crystal & space group & case & method & remark & result \\
\hline
CaWB4 & Pbam & (041) surface & ML-PBEsol & - & work function φ 3.89 eV \\
amorphous Sc0.81Pb0.19O1.405 & - & - & ML-r2SCAN & a learned potential made the glass & static dielectric constant ε_0 21.6 \\
Pt3Zn on a F-terminated diamond(110) substrate & - & - & ML-r2SCAN & - & interfacial energy per unit area (γ_int) -3.17 J m⁻² \\
CoFO4S & P-1 & - & ML-HSE06 & - & electronic contribution to the dielectric constant 3.61 \\